Calculated results with some random noise added

* monoclinic HfO2 (space group P2_1/c), pair made of Sn at the Hf position and N at the O position: approximate hybrid DFT (HSE06) (-1/+1) level relative to the valence band maximum 2.02 eV
* 4H-SiC, pair made of interstitial C and interstitial C: approximate hybrid DFT (HSE06) (+1/+2) level's depth below the conduction band minimum 2.13 eV
* alpha-Al2O3 (space group R-3c), Fe on Al's site: approximate hybrid DFT (HSE06) (-1/0) level relative to the valence band maximum 4.19 eV
* beta-Ga2O3 (space group C2/m), In on Ga's site next to Li on Ga's site: approximate hybrid DFT (HSE06) pair binding energy (> 0 is attractive) for neutral pair from neutral constituents -0.24 eV